Surrogate-model predictions

With ML-predicted r2SCAN+rVV10, we obtain for I4/m Zr5Te4(110) on I41/amd YSi2(001) a W_sep of 1.1 J/m^2.
Calculations on the orthorhombic SrNbO₃(100)/cubic NiAl(110) interface with ML-predicted r2SCAN+rVV10 yield a W_sep of 2.2 J/m^2.